These calculated values have been blurred a little, so none is exact

At the approximate HSE06 level, La incorporated on the Al sublattice next to an O vacancy defect (La$_\text{Al}$–Vac$_\text{O}$) in corundum (Al$_{2}$O$_{3}$) shows a transition level ε(-1/-2) measured down from the CBM of 0.19 eV.
According to approximate HSE06, C incorporated on the S sublattice next to F incorporated on the S sublattice (C$_\text{S}$–F$_\text{S}$) in 2H-MoS$_{2}$ has a transition level ε(0/-1) measured down from the CBM of 1.04 eV.
According to approximate HSE06, interstitial C next to interstitial F in 4H-SiC (P63mc) (remark: the host may rearrange around C_i–F_i(+1); the host may rearrange around C_i–F_i(0)) has a donor ionization energy (+1/0) of 1.28 eV.
According to approximate HSE06, a substitutional Be impurity next to a substitutional S impurity (Be$_\text{C}$–S$_\text{C}$) in C (Fd-3m, no. 227) (remark: at or just beyond a band edge in HSE06) has a donor ionization energy (+1/0) of 5.31 eV.
According to approximate HSE06, the Te–vacancy pair (Te$_\text{Si}$–Vac$_\text{Si}$) in Si has a transition level ε(0/-1) measured down from the CBM of -0.09 eV.
At the approximate HSE06 level, S on N's site next to S on N's site in wurtzite AlN (P63mc) (remark: at or just beyond a band edge in HSE06) shows a transition level ε(-1/-2) measured down from the CBM of -0.68 eV.
At the approximate HSE06 level, B incorporated on the Ga sublattice next to a Ga vacancy defect (B$_\text{Ga}$–Vac$_\text{Ga}$) in GaAs (remark: B_Ga–v_Ga can rearrange into a lower defect) shows a transition level ε(-2/-3) measured down from the CBM of 0.83 eV.
At the approximate HSE06 level, interstitial O next to interstitial O in β-Si3N4 (P63/m) (remark: O_i–O_i can rearrange into a lower defect) shows a transition level ε(0/-1) measured down from the CBM of 3.75 eV.
According to approximate HSE06, a zinc divacancy (Vac$_\text{Zn}$–Vac$_\text{Zn}$) in ZnGaInO$_{4}$ (P2/m, no. 10) (ordered alloy phase) (remark: v_Zn–v_Zn(0) can rearrange into a lower defect; v_Zn–v_Zn can rearrange into a lower defect) has a transition level ε(0/-1) measured down from the CBM of 1.53 eV.
At the approximate HSE06 level, Mg incorporated on the Ga sublattice next to N incorporated on the O sublattice (Mg$_\text{Ga}$–N$_\text{O}$) in β-Ga$_{2}$O$_{3}$ (remark: Mg_Ga–N_O(+1) is lower with its parts further apart; Mg_Ga–N_O(+1) has rearranged away from the named sites; the host may rearrange around Mg_Ga–N_O(+1)) shows a donor ionization energy (+1/0) of 1.87 eV.
According to approximate HSE06, Al on Sc's site next to a vacancy of O in cubic Sc2O3 (Ia-3) has a transition level ε(+2/+1) measured down from the CBM of 2.11 eV.
According to approximate HSE06, In incorporated on the Hf sublattice next to Mg incorporated on the Hf sublattice (In$_\text{Hf}$–Mg$_\text{Hf}$) in monoclinic HfO$_{2}$ (remark: the host may rearrange around In_Hf–Mg_Hf(+2); the host may rearrange around In_Hf–Mg_Hf(+1)) has a transition level ε(+2/+1) measured down from the CBM of 5.42 eV.
At the approximate HSE06 level, N incorporated on the O sublattice next to an O vacancy defect (N$_\text{O}$–Vac$_\text{O}$) in hexagonal La$_{2}$O$_{3}$ (remark: a level of N_O–v_O may be missing) shows a transition level ε(-1/-2) measured down from the CBM of 0.22 eV.